# Approximate values from a learned model for materials that may not exist (not first-principles results)

triclinic HgBe3Se4 in P1, triclinic, cobalt dopant on a mercury site (Co_Hg) | ML-r2SCAN with HSE06 band edges (remark: further charges may be stable) | donor level (+/0) above E_v: 0.05 eV
amorphous Nb77Mo23 oxynitride with 85% N | ML-r2SCAN with HSE06's shift (remark: a learned potential made the glass; this method failed a lab check) | estimated band gap energy by the Tauc method: 2.68 eV
hexagonal (SeF3)(BF4) in P63mc, hexagonal, (21-30)-oriented surface | ML-r2SCAN+rVV10 | surface energy σ: 0.16 J/m^2
orthorhombic Mo5Ga in Cmmm, orthorhombic, neutral vacancy on the molybdenum sublattice (V_Mo), Mo-rich conditions | ML-r2SCAN meta-GGA | E_form: 1.98 eV
amorphous Ge0.34Te0.31Se0.35 | ML-r2SCAN+rVV10 (remark: a learned potential made the glass) | Young modulus: 19.7 GPa
Mg14AlSb in Immm | ML-r2SCAN meta-GGA | G: 20.4 GPa
monoclinic C17H17N3O in P21, monoclinic | ML-r2SCAN+rVV10 | G: 5.0 GPa
amorphous Si0.36La0.32Ti0.27Sc0.05O1.815 | an ML model of a learned potential | ρ_mass: 4.33 g/cm3
amorphous In0.48Sn0.24Zn0.18Al0.1O1.53 | ML-r2SCAN+rVV10 (remark: a learned potential made the glass) | Young modulus: 113 GPa
monoclinic AgSeCl5 in P21/c, monoclinic | ML-r2SCAN+rVV10 | formation enthalpy: -0.54 eV/atom
chalcopyrite copper indium telluride(110) surface | an ML model of the study of adsorption in HSE06+D4 (starting from r2SCAN's structures) | energy change on fluorine adsorption using the HSE06 hybrid functional with Grimme's D4 dispersion: 0.33 eV
La2Te2O7 in Fd-3m, Te on La's site | ML-HSE06 hybrid DFT (remark: further charges may be stable) | donor level (+/0) above E_v: 1.34 eV
tetragonal Mg9Al8Pt7Au6 in I4mm, tetragonal, neutral vacancy on the magnesium sublattice (V_Mg), Mg-rich conditions | ML-r2SCAN meta-GGA | E_form: 1.29 eV
SrTiO3/YInO3 interface, strained to SrHfO3 (001) | an ML model of a dielectric-dependent hybrid + SOC (remark: this method failed a lab check) | conduction band offset E_c(YInO3) − E_c(SrTiO3): 1.16 eV
orthorhombic Ba6Ca3IrRu3N10 in Pnma, orthorhombic | ML-r2SCAN meta-GGA | estimated energy band gap: 0.00 eV
hexagonal Re2B(10-12) surface in P63/mmc, hexagonal | ML-r2SCAN meta-GGA | surface energy σ: 3.47 J/m^2